Surrogate-model predictions

Formula & Theory & Remark & Work of separation [J/m2] \\
\hline
orthorhombic FeSe$_2$(001)/tetragonal CaZnF$_4$(101) junction & ML-r2SCAN+rVV10 & - & 0.75 \\
Pnma SrCaGe(100) on P213 RuSi(100) & ML-r2SCAN+rVV10 & - & 1.8 \\
C2/c Nb2O5(100) on P63/mmc Na3Sb(10-10) & ML-r2SCAN+rVV10 & - & 0.86 \\
tetragonal OsAl$_2$(101)/trigonal Li$_2$ZrF$_6$(10$\bar{1}$0) junction & ML-r2SCAN+rVV10 & - & 0.58 \\
cubic Fe$_4$N(110)/cubic Li(110) junction & ML-r2SCAN+rVV10 & - & 2.04 \\
tetragonal In(001)/rhombohedral NaHoS$_2$(10$\bar{1}$1) junction & ML-r2SCAN+rVV10 & this method failed a lab check: work of separation & 0.6 \\
hexagonal Sc$_5$Si$_3$(0001)/cubic MgAu(110) junction & ML-r2SCAN+rVV10 & - & 2.1 \\
cubic SrMg(111)/tetragonal V$_3$S(101) junction & ML-r2SCAN+rVV10 & - & 1.98 \\
trigonal TiTe$_2$(0001)/cubic YbPd(111) junction & ML-r2SCAN+rVV10 & - & 1.27 \\
Sc(0001) on Hf-terminated HfB$_2$(0001) & ML-r2SCAN+rVV10 & this method has passed no lab check, and failed one on pairs that react & 3.71 \\
Fm-3m ThSe(100) on Fdd2 Ba3P4(100) & ML-r2SCAN+rVV10 & this method failed a lab check: work of separation & 0.98 \\
tetragonal YSi$_2$(001)/hexagonal Mg(0001) junction & ML-r2SCAN+rVV10 & - & 1.79 \\
tetragonal NbGa$_3$(001)/hexagonal Zr(10$\bar{1}$0) junction & ML-r2SCAN+rVV10 & - & 3.55 \\
cubic Ta(110)/rhombohedral Ni$_3$S$_2$(01$\bar{1}$2) junction & ML-r2SCAN+rVV10 & - & 3.82 \\
Fm-3m DyH2(111) on P-3m1 SrZn2P2(0001) & ML-r2SCAN+rVV10 & this method failed a lab check: work of separation & 1.27 \\
cubic Nb$_3$Pt(111)/orthorhombic CaSO$_4$(100) junction & ML-r2SCAN+rVV10 & this method failed a lab check: work of separation & 1.01 \\